ML estimates for real and hypothetical materials (not calculations).

When Hf2S (0001) (P63/mmc) on GaN (0001)A (P63mc) is calculated with ML-r2SCAN+rVV10 with HSE06 band edges (remark: this method failed a lab check), the electron injection barrier is 1.26 eV. We ran ML-r2SCAN with HSE06 band edges on a Se substitutional on B in RbZn2(BO3)Cl2 (R32) (at the allowed chemical potentials that minimize its formation energy) (remark: further charges may be stable) and found that its defect formation energy at mid-gap is 2.96 eV. We ran ML-RPBE on the BaMg4Zn9 (102) surface (I4/mcm) and found that its CH3 adsorption energy (RPBE) is 0.73 eV. We ran ML-r2SCAN on BaB2C2 (I4/mcm) (remark: without LO-TO splitting) and found that its highest-frequency Γ mode without LO–TO splitting is 1220 1/cm. We ran ML-HSE06 on an Au antisite on the O site in PtAu2O5 (P21/c) (remark: further charges may be stable) and found that its acceptor ionization energy (0/-) is 1.42 eV. When Mg3Zn4Al2 (C2/m) is calculated with ML-r2SCAN, the predicted band gap is 0.00 eV. We ran ML-RPBE on the ordered Hf0.5Zr0.5Co (201) surface (P4/mmm) and found that its adsorption energy of atomic oxygen at the GGA-RPBE level is -2.49 eV. When EuHoTl4Ag2Br12 (F222) is calculated with ML-HSE06 (remark: 4f levels left out), the predicted band gap is 0.57 eV. We ran ML-r2SCAN with HSE06 band edges on a F substitutional on O in MgGe2O5 (P-1) (at the allowed chemical potentials that minimize its formation energy) (remark: further charges may be stable) and found that its defect formation energy at mid-gap is -0.05 eV. We ran ML-r2SCAN on Ca2YTaO6 (I4/m) and found that its valence-band hole effective mass is 2.76 m_e. When NaScW2O8 (C2/c) is calculated with ML-r2SCAN+U and HSE06, the static relative permittivity is 14.4. When Tc in Al at 800 K is calculated with ML-r2SCAN, the Gibbs free energy of grain boundary segregation is -0.27 eV. When a Br substitutional on Se in Th2Se5 (Pbcn) (at the allowed chemical potentials that minimize its formation energy) is calculated with ML-r2SCAN with HSE06 band edges (remark: further charges may be stable), the defect formation energy at mid-gap is 1.00 eV. When AlIn26B2P29 (F-43m) is calculated with ML-r2SCAN and r2SCAN+rVV10, the ε∞ is 9.7. When a Sn substitutional on P in chalcopyrite BeGeP2 (at the allowed chemical potentials that minimize its formation energy) is calculated with ML-r2SCAN with HSE06 band edges (remark: further charges may be stable), the defect formation energy at mid-gap is 1.98 eV. When a N substitutional on O in BaSrInGaO5 (Imma) is calculated with ML-HSE06 (remark: further charges may be stable), the acceptor ionization energy (0/-) is 1.33 eV.